SiO2(110) (I-42d)/La2Zr2O7(110) (Fd-3m) junction; ML-r²SCAN+rVV10 with HSE06 band edges; valence band discontinuity ΔE_v (positive if higher in the film): -1.8 eV
MgTe(10-10) (P6_3mc)/CsPbCl3(100) (Pm-3m) junction; ML-r²SCAN+rVV10 with HSE06 band edges; valence band discontinuity ΔE_v (positive if higher in the film): 0.1 eV
Fm-3m NaCl(100) on I41/amd HfSiO4(101); ML-r²SCAN+rVV10 with HSE06 band edges; valence band discontinuity ΔE_v (positive if higher in the film): -0.2 eV
P4mm PbTiO3(100) on P63/mmc MoSe2(0001), fit 2; ML-r²SCAN+rVV10 with HSE06 band edges; valence band discontinuity ΔE_v (positive if higher in the film): -0.5 eV
I4/mcm SrS2(001) on Pm-3m BaSnO3(100), fit 3; ML-r²SCAN+rVV10 with HSE06 band edges; valence band discontinuity ΔE_v (positive if higher in the film): 2.0 eV
InS(100) (Pnnm)/NaBr(100) (Fm-3m) junction; ML-r²SCAN+rVV10 with HSE06 band edges; valence band discontinuity ΔE_v (positive if higher in the film): 0.0 eV
I-42m Cu2CdGeTe4(001) on P-3m1 SrMg2Sb2(0001); ML-r²SCAN+rVV10 with HSE06 band edges; valence band discontinuity ΔE_v (positive if higher in the film): -0.3 eV
GaAs(110) (F-43m)/AgLaOS(001) (P4/nmm) junction; ML-r²SCAN+rVV10 with HSE06 band edges; valence band discontinuity ΔE_v (positive if higher in the film): 0.1 eV
Cu2MgSiSe4(110) (Pmn2_1)/Al2O3(0001) (R-3c) junction; ML-r²SCAN+rVV10 with HSE06 band edges; valence band discontinuity ΔE_v (positive if higher in the film): 2.7 eV
Ba3P14(010) (P2_1/c)/Si3N4(10-10) (P31c) junction; ML-r²SCAN+rVV10 with HSE06 band edges; valence band discontinuity ΔE_v (positive if higher in the film): 0.9 eV
Na2Se(111) (Fm-3m)/SrNb2O6(010) (P2_1/c) junction; ML-r²SCAN+rVV10 with HSE06 band edges; valence band discontinuity ΔE_v (positive if higher in the film): 2.5 eV
Fm-3m NaCl(110) on C2/c GdNbO4(110); ML-r²SCAN+rVV10 with HSE06 band edges (remark: 4f levels left out); valence band discontinuity ΔE_v (positive if higher in the film): -0.5 eV
Se(10-10) (P3_121)/GaSb(110) (F-43m) junction; ML-r²SCAN+rVV10 with HSE06 band edges; valence band discontinuity ΔE_v (positive if higher in the film): -0.7 eV
MoS2(0001) (R3m)/AgCl(110) (Fm-3m) junction; ML-r²SCAN+rVV10 with HSE06 band edges; valence band discontinuity ΔE_v (positive if higher in the film): 0.4 eV
SmSF(001) (P4/nmm)/SrSb2O6(11-20) (P-31m) junction; ML-r²SCAN+rVV10 with HSE06 band edges (remark: 4f levels left out); valence band discontinuity ΔE_v (positive if higher in the film): 2.2 eV
AgScSe2(10-12) (P-3m1)/BaS(100) (Fm-3m) junction; ML-r²SCAN+rVV10 with HSE06 band edges; valence band discontinuity ΔE_v (positive if higher in the film): 1.3 eV
ScN(100) (Fm-3m)/CuGaSe2(101) (I-42d) junction; ML-r²SCAN+rVV10 with HSE06 band edges; valence band discontinuity ΔE_v (positive if higher in the film): 0.3 eV
PbI2(0001) (P6_3mc) [4H polytype]/SiO2(10-10) (P3_221) junction; ML-r²SCAN+rVV10 with HSE06 band edges; valence band discontinuity ΔE_v (positive if higher in the film): 2.9 eV
KBr(100) (Fm-3m)/CaCO3(10-11) (R-3c) junction; ML-r²SCAN+rVV10 with HSE06 band edges; valence band discontinuity ΔE_v (positive if higher in the film): 0.4 eV
P-3m1 Ag2BaS2(0001) on P42/m PdS(001); ML-r²SCAN+rVV10 with HSE06 band edges; valence band discontinuity ΔE_v (positive if higher in the film): 0.0 eV
Ba2ZrS4(001) (I4/mmm)/NaCl(100) (Fm-3m) junction; ML-r²SCAN+rVV10 with HSE06 band edges; valence band discontinuity ΔE_v (positive if higher in the film): 2.6 eV
Fm-3m NaI(100) on P63mc InN(0001)A; ML-r²SCAN+rVV10 with HSE06 band edges; valence band discontinuity ΔE_v (positive if higher in the film): -0.9 eV
KPrS2(0001) (R-3m)/CaWO4(001) (I4_1/a) junction; ML-r²SCAN+rVV10 with HSE06 band edges (remark: 4f levels left out); valence band discontinuity ΔE_v (positive if higher in the film): 4.9 eV
PrBr3(10-10) (P6_3/m)/BiVO4(010) (C2/c) junction; ML-r²SCAN+rVV10 with HSE06 band edges (remark: 4f levels left out); valence band discontinuity ΔE_v (positive if higher in the film): 0.7 eV